Learned estimates of DFT results for materials that may not exist:

We ran ML-DD-RSH-CAM on Nb at the Zr position (NbZr) in MgZrN<sub>2</sub> (R-3m) (remark: further charges may be stable) and found that its donor level (1+/0) above E<sub>v</sub> is 2.09 eV.
When a N-on-Br antisite defect (NBr) in C<sub>9</sub>H<sub>14</sub>Br<sub>2</sub>N<sub>4</sub> (P2<sub>1</sub>/m) is calculated with ML-DD-RSH-CAM (remark: further charges may be stable), the donor level (1+/0) above E<sub>v</sub> is 1.74 eV.
When Sr on Ag's site in Rb3Ag3Bi2 (R-3m) is calculated with ML-HSE06 (remark: further charges may be stable), the donor level (1+/0) above E<sub>v</sub> is 1.34 eV.
When Au at the O position (AuO) in Sr<sub>2</sub>TiO<sub>4</sub> (Pnma) is calculated with ML-HSE06 (remark: further charges may be stable), the donor level (1+/0) above E<sub>v</sub> is 3.08 eV.
When Gd at the Zn position (GdZn) in ordered Mg<sub>0.5</sub>Zn<sub>0.5</sub>O (R-3m) is calculated with ML-HSE06 (remark: further charges may be stable; 4f levels left out), the donor level (1+/0) above E<sub>v</sub> is 4.50 eV.
When Sr at the Pb position (SrPb) in Pb<sub>5</sub>Ta<sub>4</sub>O<sub>15</sub> (P-3c1) is calculated with ML-HSE06 (remark: further charges may be stable), the donor level (1+/0) above E<sub>v</sub> is 0.43 eV.
We ran ML-r²SCAN with HSE06 band edges on interstitial H in Ba2CoTaO6 (Fm-3m) (remark: further charges may be stable) and found that its donor level (1+/0) above E<sub>v</sub> is 2.80 eV.
We ran ML-DD-RSH-CAM on an interstitial H atom (H<sub>i</sub>) in CuSCN (R3m) (remark: further charges may be stable) and found that its donor level (1+/0) above E<sub>v</sub> is 1.08 eV.
We ran ML-HSE06 on an interstitial H atom (H<sub>i</sub>) in Hg<sub>4</sub>BeSe<sub>5</sub> (I-4) (remark: further charges may be stable) and found that its donor level (1+/0) above E<sub>v</sub> is 0.62 eV.
When Mg at the Cu position (MgCu) in CuC<sub>2</sub>N<sub>3</sub> (Cmcm) is calculated with ML-HSE06 (remark: further charges may be stable), the donor level (1+/0) above E<sub>v</sub> is 3.08 eV.
We ran ML-r²SCAN with HSE06 band edges on Al at the Ca position (AlCa) in Ca<sub>2</sub>TiO<sub>4</sub> (P4<sub>1</sub>22) (remark: further charges may be stable) and found that its donor level (1+/0) above E<sub>v</sub> is 4.09 eV.
When a P-on-Al antisite defect (PAl) in Al<sub>3</sub>InBiSbP<sub>2</sub> (P-4m2) is calculated with ML-HSE06 (remark: further charges may be stable), the donor level (1+/0) above E<sub>v</sub> is 0.48 eV.
When Zn at the Bi position (ZnBi) in BiI<sub>3</sub> (P-31m) is calculated with ML-HSE06 (remark: further charges may be stable), the donor level (1+/0) above E<sub>v</sub> is 0.52 eV.
When a S-on-Cd antisite defect (SCd) in CdS (F-43m) is calculated with ML-DD-RSH-CAM (remark: further charges may be stable), the donor level (1+/0) above E<sub>v</sub> is 1.21 eV.
When a vacancy on the Te sublattice (VTe) in ordered Na<sub>0.5</sub>Li<sub>0.5</sub>ScTe<sub>2</sub> (Cccm) is calculated with ML-HSE06 (remark: further charges may be stable), the donor level (1+/0) above E<sub>v</sub> is 1.16 eV.
When N at the O position (NO) in Sr<sub>3</sub>W<sub>2</sub>O<sub>9</sub> (C2/c) is calculated with ML-HSE06 (remark: further charges may be stable), the donor level (1+/0) above E<sub>v</sub> is 1.81 eV.
We ran ML-HSE06 on S on Zn's site in ZnBeS2 (Pna21) (remark: further charges may be stable) and found that its donor level (1+/0) above E<sub>v</sub> is 0.95 eV.
When N at the S position (NS) in Ca<sub>2</sub>P<sub>2</sub>S<sub>6</sub> (P2<sub>1</sub>/c) is calculated with ML-r²SCAN with HSE06 band edges (remark: further charges may be stable), the donor level (1+/0) above E<sub>v</sub> is 0.75 eV.
When a vacancy on the Al sublattice (VAl) in Ca<sub>2</sub>AlSbO<sub>6</sub> (P2<sub>1</sub>/c) is calculated with ML-DD-RSH-CAM (remark: further charges may be stable), the donor level (1+/0) above E<sub>v</sub> is 2.25 eV.
We ran ML-r²SCAN with HSE06 band edges on Ho at the Cu position in copper cadmium germanium selenide (I-42m, tetragonal) (remark: further charges may be stable; 4f levels left out) and found that its donor level (1+/0) above E<sub>v</sub> is 0.80 eV.
We ran ML-r²SCAN+rVV10 with HSE06 band edges on interstitial Li in WMoS4 (Cmm2) (remark: further charges may be stable) and found that its donor level (1+/0) above E<sub>v</sub> is 1.38 eV.
When P vacancy in ZnGeAsP (Cc) is calculated with ML-DD-RSH-CAM (remark: further charges may be stable), the donor level (1+/0) above E<sub>v</sub> is 0.43 eV.
We ran ML-HSE06 on S on Cu's site in Cu2CdO3 (Pmmn) (remark: further charges may be stable) and found that its donor level (1+/0) above E<sub>v</sub> is 1.62 eV.
When a vacancy on the P sublattice (VP) in BaSnP<sub>2</sub> (C2/c) is calculated with ML-r²SCAN+rVV10 with HSE06 band edges (remark: further charges may be stable), the donor level (1+/0) above E<sub>v</sub> is 0.87 eV.
We ran ML-HSE06 on In at the Sn position (InSn) in ZnSnP<sub>2</sub> (I-42d) (remark: further charges may be stable) and found that its donor level (1+/0) above E<sub>v</sub> is 0.01 eV.
When an interstitial Hg atom (Hg<sub>i</sub>) in NaPO<sub>3</sub> (P-1) is calculated with ML-DD-RSH-CAM (remark: further charges may be stable), the donor level (1+/0) above E<sub>v</sub> is 6.16 eV.
When an interstitial H atom (H<sub>i</sub>) in ordered In<sub>0.25</sub>Ga<sub>0.75</sub>N (P3m1) is calculated with ML-HSE06 (remark: further charges may be stable), the donor level (1+/0) above E<sub>v</sub> is 1.83 eV.
When N at the As position (NAs) in ordered Zn<sub>3</sub>BiAs<sub>0.5</sub>P<sub>0.5</sub> (P2<sub>1</sub>/c) is calculated with ML-r²SCAN+rVV10 with HSE06 band edges (remark: further charges may be stable), the donor level (1+/0) above E<sub>v</sub> is 0.01 eV.
We ran ML-HSE06 on Si at the vanadium position (Si<sub>V</sub>) in MgV<sub>2</sub>O<sub>6</sub> (Pbcn) (remark: further charges may be stable) and found that its donor level (1+/0) above E<sub>v</sub> is 0.90 eV.
We ran ML-r²SCAN with HSE06 band edges on Y on Ba's site in Ba4Ta2O9 (P63/m) (remark: further charges may be stable) and found that its donor level (1+/0) above E<sub>v</sub> is 4.80 eV.
We ran ML-HSE06 on interstitial H in CaHg2CdTe4 (I-42m) (remark: further charges may be stable) and found that its donor level (1+/0) above E<sub>v</sub> is 1.18 eV.
We ran ML-DD-RSH-CAM on Mn at the Te position (MnTe) in ordered GeTe<sub>0.25</sub>Se<sub>0.75</sub> (R3m) (remark: further charges may be stable) and found that its donor level (1+/0) above E<sub>v</sub> is 0.01 eV.